Predictions of a model fitted to DFT (not first-principles results).

* RuPd2Zn2In in P-3m1: ML-r2SCAN T_vis of a 10 nm film 26.1 %
* Mg2AuZnSn2 in P-6m2: ML-r2SCAN ε_2 at 2 eV excluding the intraband (Drude) term 30.2
* monoclinic C₁₁H₁₂F₂O₄ in C2: ML-r²SCAN+rVV10 transverse contraction ratio 0.312
* Ca2Pb3O8 in R-3m, (0001) surface: ML-r2SCAN estimated surface gap 1.45 eV
* tavorite-type LiNi(SO₄)F: ML-r²SCAN+U Curie–Weiss θ -21 K
* orthorhombic ZrTl₃VSe₅ in Pmm2: ML-optB88-vdW V/N 27.2 Å^3/atom
* La6Y3Bi8As4Pd9 in I-43d: ML-r²SCAN+rVV10 C11 131 GPa
* orthorhombic K₆Nb₃SeS₂I₁₅ in Pna2₁: ML-r²SCAN+rVV10 hole mass parallel to the c-axis 2.81 m_e
* rhombohedral PtF₃ in R-3: ML-r2SCAN IR intensity of the most intense mode 471 km/mol
* Ca2Cr4SnBi2O18 in P-1: ML-r2SCAN formation energy with SOC -1.97 eV atom⁻¹
* TaRu3Ga2 in Cmmm: ML-r2SCAN T_vis of a 10 nm film 19.9 %
* monoclinic Cs₅Sb₂As₃S₁₀ in C2: ML-DD-r²SCANH with spin-orbit coupling energy by which the lowest direct gap exceeds the band gap with the DD-r2SCANH functional 0.045 eV
* Mg3Ir2 in P21/m: ML-r2SCAN cohesive energy per atom 4.19 eV atom⁻¹
* MnPdGe4 in I4/mcm: ML-r2SCAN min(E_non-FM) − E_FM -43 meV per magnetic atom
* tetragonal Ag₄GeO₄ in P4₂/n: ML-r2SCAN average LO phonon energy 34.0 meV
* cubic Y₃Co₄Ag₆B₃Ru₂ in F-43m: ML-r2SCAN (remark: probably metallic, and in good metals electrons carry most of the heat) minimum lattice thermal conductivity κ_min 0.89 W m-1 K-1
* triclinic Cs₂K₃Ag₁₀Bi₂Br₂₁ in P-1: ML-r²SCAN+rVV10 estimated direct gap E_g,dir with spin-orbit coupling included 1.73 eV
* NiFe4Ga in P-1: ML-r2SCAN min. plasma freq. 4.98 eV
* tetragonal ScPtBi in P4/nmm: ML-r2SCAN C13 72 GPa
* orthorhombic Ba₅Te₆Ni in Immm: ML-r2SCAN C12 21 GPa
* triclinic Ca₂Ni₇F₁₈ in P-1, at 300 kelvin: ML-r²SCAN+U wavenumber below which vibrational modes carry 90% of the heat current 176 cm⁻¹
* cubic SrS in Fm-3m, interstitial hydrogen: ML-HSE06 (remark: further charges may be stable) (+1/0) charge transition level below the CBM 1.20 eV
* rhombohedral Ba₂Nb₁₂Zn₆Ge₁₂Ir₃ in R3m: ML-r2SCAN P(E_F) 1 %
* GaCu2AsHO7 in P-1, at 300 K: ML-r²SCAN+U median mean free path of heat carriers 36.1 nm